* Zn0.71Ga0.17In0.12Ox glass: ML-r2SCAN+rVV10 (remark: a learned potential made the glass) mass density 5.7 g/cm³
* VIr3 on AlGaSb2(001): ML-r2SCAN interface energy per unit area 0.7 J/m^2
* amorphous Nb32Sb29Ge20Hf19 oxide: ML-r2SCAN+rVV10 (remark: a learned potential made the glass) formation energy E_f -2.4 eV/atom
* rhombohedral La3Ta2NbO12(0001) surface (space group #160), from the bulk band edges: ML-r2SCAN E_vac − E_VBM 6.3 eV
* Al(111) on cubic C(100): ML-r2SCAN+rVV10 with HSE06 band edges (remark: this method failed a lab check) barrier height ΦBn 4.4 eV
* Pb(001)/Ti-terminated Ti2SC(0001) (211 MAX type) interface: ML-r2SCAN+rVV10 (remark: this method failed a lab check) work of separation 2.7 J/m^2
* CuCsTeS (space group I212121): ML-r2SCAN static k value 10
* hexagonal CaZrN2 (space group #186): ML-r2SCAN ΔHf -1.7 eV/atom
* rhombohedral RbPuTe2 (space group #166): ML-r2SCAN+rVV10 modulus of rigidity 17 GPa
* triclinic Zr5O2N5 (space group #1): ML-r2SCAN ΔHf -2.3 eV/atom
* orthorhombic Ga11Ge8(210) surface (space group #62): ML-RPBE E_ads(H) from RPBE -0.1 eV
* cubic Pd (space group #225), dilute limit of Mn doping: ML-r2SCAN enthalpy of solution from the pure element -1.6 eV
* hexagonal V3Se4(10-10) surface (space group #186): ML-r2SCAN DFT-r2SCAN adsorption energy of atomic sulfur -1.4 eV
* triclinic MgNi9O10 (space group #2): ML-r2SCAN+U and HSE06 static k value 11
* Ti on amorphous SiO2: ML-r2SCAN (remark: a learned potential made the glass; this method failed a lab check) effective work function 3.7 eV
* SiGe(110)/CuInSe2(110) heterostructure: ML-r2SCAN+rVV10 with HSE06 band edges barrier height for holes going from SiGe to CuInSe2 0.7 eV
* orthorhombic Zr2GeN4 (space group #55): ML-r2SCAN ΔHf -1.1 eV/atom
* Si(111)/YCu5 interface, with Li segregated at the interface: ML-r2SCAN with HSE06 band edges (remark: this method failed a lab check) barrier height ΦBn 0.4 eV
* In2AsP(001)/Nb3Ga interface: ML-r2SCAN interface energy per unit area 0.0 J/m^2
* HfTe2–ML MoSSe (S side down) interface: ML-r2SCAN+rVV10 with HSE06 band edges (remark: this method failed a lab check) barrier height ΦBn 0.5 eV
* orthorhombic CaMg3Pd (space group #65): ML-r2SCAN ΔHf -0.3 eV/atom
* tetragonal ordered Mg0.25Cd0.5Zn0.25Se (space group #82): ML-r2SCAN+rVV10 Tr(κL)/3 of the isotopically pure material at 300 K (BTE, r2SCAN functional) 5 W/(m K)
* V3Pt on a-HfO2: ML-r2SCAN (remark: a learned potential made the glass; this method failed a lab check) effective work function 4.0 eV
* S0.46Cr0.4Te0.14 glass: ML-r2SCAN (remark: a learned potential made the glass) static dielectric constant ε0 16